# Learned estimates of DFT results for possibly hypothetical materials (not calculations)

Within ML-r2SCAN+rVV10 shifted to the HSE06 gap, SrPa2Se6 (#12) is found to have a theoretical maximum power conversion efficiency of a 0.5 μm thick solar cell from direct absorption of 9.9 %. Mg3Zr2AgGePd (#160) was studied in ML-r2SCAN+rVV10, where its reflectance at the dip minimum equals 44.0 %. Within ML-DFT-r2SCAN, Al7Cr9S24 (#8) is found to have a predicted logarithmic volume derivative of the minimum direct bandgap of -0.07 eV. Mg2PdIn (#194) was studied in ML-DFT-r2SCAN, where its ρλ product along the best axis equals 11.2 ×10⁻¹⁶ Ω m². Within ML-DFT-HSE06, YAg3Ga2Rh2O12 (Pn-3) is found to have a predicted fundamental gap including spin–orbit effects of 1.10 eV. In3Ag2Se (#139) was studied in ML-r2SCAN+rVV10, where its elastic modulus c12 equals 46 GPa. Rb12Ta3SbCl8F24 (#4) was studied in ML-DFT-r2SCAN, where its longitudinal piezoelectric d constant maximised over direction equals 5.8 pC/N. Within ML-DFT-r2SCAN, DyAu4B4 (#137) is found to have a Q_LSP (−ε′/ε″) at 633 nm of 0.13. Within ML-DFT-r2SCAN, Nb3Al3Mo12W (#156) is found to have an interband imaginary permittivity ε″ at 2 eV of 32.1. Within ML-DFT-r2SCAN, SrMgSc4S8 (R3m) is found to have a splitting of the top two valence bands of 0.002 eV. Within ML-r2SCAN+rVV10 and r2SCAN, SrAg2SnSeS3 (#1) is found to have an effective e_33 along the optimum direction of 0.36 C/m². scheelite-type CaZnF4 was studied in ML-DFT-r2SCAN, where its linear pressure coefficient of E_g equals 43 meV/GPa. The (001) surface of ScCrCu6 (P4/mmm) was studied in ML-DFT-r2SCAN, where its isotropic surface stress f (tensile positive) equals 1.55 N/m. Within ML-r2SCAN+U, Zn2Pd3O8 (#186) (300 K) is found to have a lattice thermal conductivity along the c axis of 8.2 W/m-K. Within ML-r2SCAN+rVV10, B-N-H-C glass (21 at.% N, 14 at.% H and 11 at.% C, balance B, 2.025 g/cm3) (remark: a learned potential made the glass) is found to have an average bond length of 1.608 Å. SrNd2CuO5 (#62) was studied in ML-r2SCAN shifted to the HSE06 gap, where its E_onset (direct absorption, α = 10/μm) equals 4.08 eV. Within ML-r2SCAN+rVV10, Mg2TeS (#122) is found to have a constant-volume specific heat capacity at 298 K of 0.433 J/(g K). Y2NiRuSn4 (Amm2) was studied in ML-DFT-r2SCAN, where its real part of the relative permittivity at 633 nm equals 3.9. Gd2Nb2O7F2 (C2/m) was studied in ML-r2SCAN shifted to the HSE06 gap, where its long-wavelength index of refraction equals 2.03. Sr2PdAl7 (#99) was studied in ML-DFT-r2SCAN, where its bulk resistivity × electron mean free path equals 19.2 ×10⁻¹⁶ Ω m². TmTl3 (#221) was studied in ML-DFT-r2SCAN, where its constant-volume specific heat capacity at 298 K equals 0.133 J/(g K). Within ML-DFT-r2SCAN, BaTh2MnN4 (#63) is found to have an elastic modulus c12 of 73 GPa. Y3Ti4Ir3PdAu4 (R-3m) was studied in ML-DFT-r2SCAN, where its cohesive energy with SOC equals 5.34 eV per atom. a tetragonal bismuth oxyselenide (103)/tetragonal strontium disulfide (100) junction, coincidence cell 2 was studied in ML-r2SCAN+rVV10, where its interfacial dipole shift equals -0.16 eV.